Estimates for ideal, clean interfaces

According to ML-estimated r2SCAN+rVV10, Pm-3m HoHg(110) on P42/nmc ZrO2(100) (remark: this method failed a lab check: work of separation) has a W_sep of 2.34 J/m^2.
At the ML-estimated r2SCAN+rVV10 level, AgCoO2(0001) with a GaPO4(10-12) overlayer shows a W_sep of 1.39 J/m^2.
At the ML-estimated r2SCAN+rVV10 level, NdCd(100) with a ScB2(0001) overlayer shows a W_sep of 4.05 J/m^2.
According to ML-estimated r2SCAN+rVV10, Pt(111) on LiGaO2(100) (β-NaFeO2 structure) (remark: this method failed a lab check: a work of adhesion's change between two substrates) has a W_sep of 2 J/m^2.
At the ML-estimated r2SCAN+rVV10 level, TiRe(111) with a RuO2(100) overlayer shows a W_sep of 5.21 J/m^2.
At the ML-estimated r2SCAN+rVV10 level, CuBSe2(101) with a Tm(10-10) overlayer (remark: this method failed a lab check: work of separation) shows a W_sep of 2.78 J/m^2.
At the ML-estimated r2SCAN+rVV10 level, K2Te(110) with a CuAlTe2(110) overlayer shows a W_sep of 0.5 J/m^2.
At the ML-estimated r2SCAN+rVV10 level, Fm-3m Co2MnSi(211) on P42/mnm MoO2(100) shows a W_sep of 1.71 J/m^2.
At the ML-estimated r2SCAN+rVV10 level, CaGa4O7(110) with an Ir2Si(001) overlayer (remark: this method failed a lab check: work of separation) shows a W_sep of 1.98 J/m^2.
According to ML-estimated r2SCAN+rVV10, the interface between Ir(001) and Mo2N(100) (anti-anatase type) (remark: this method has passed no lab check, and failed one on pairs that react) has a W_sep of 4.75 J/m^2.
At the ML-estimated r2SCAN+rVV10 level, Cu(111) with a Pd4S(100) overlayer shows a W_sep of 3.32 J/m^2.
According to ML-estimated r2SCAN+rVV10, KZnF3(100) with a CsF(110) overlayer has a W_sep of 0.64 J/m^2.
At the ML-estimated r2SCAN+rVV10 level, the interface between Sc(0001) and C-terminated W2C(110) (ζ-Fe2N type) (remark: this method has passed no lab check, and failed one on pairs that react) shows a W_sep of 4.23 J/m^2.
According to ML-estimated r2SCAN+rVV10, AgBr(100) with a TiN(100) overlayer (remark: this method failed a lab check: work of separation) has a W_sep of 0.83 J/m^2.
According to ML-estimated r2SCAN+rVV10, Pt2Si(100) with a Pt2Ge3(001) overlayer has a W_sep of 2.22 J/m^2.
At the ML-estimated r2SCAN+rVV10 level, P-6m2 MoC(10-11) on Fm-3m HgF2(110) (remark: this method failed a lab check: work of separation) shows a W_sep of 2.91 J/m^2.
At the ML-estimated r2SCAN+rVV10 level, Ni2Si(001) with an A15 W(110) overlayer shows a W_sep of 5.55 J/m^2.
At the ML-estimated r2SCAN+rVV10 level, ZnPdF6(0001) with a HfSe2(0001) overlayer shows a W_sep of 0.29 J/m^2.
At the ML-estimated r2SCAN+rVV10 level, Tm(10-10) with a CrSb(10-10) overlayer shows a W_sep of 2.59 J/m^2.
According to ML-estimated r2SCAN+rVV10, Pd3Te2(021) with an Ir2Si(001) overlayer has a W_sep of 2.57 J/m^2.
At the ML-estimated r2SCAN+rVV10 level, Cmcm FeAl6(001) on P63/mmc Mg(0001) shows a W_sep of 1.52 J/m^2.
According to ML-estimated r2SCAN+rVV10, Si2N2O(010) with a hexagonal C(0001) overlayer (remark: this method failed a lab check: work of separation) has a W_sep of 0.32 J/m^2.
According to ML-estimated r2SCAN+rVV10, YB2(10-10) with a ScPt3(110) overlayer has a W_sep of 5.55 J/m^2.
According to ML-estimated r2SCAN+rVV10, HfH2(101) with a Cr3C2(101) overlayer has a W_sep of 3.42 J/m^2.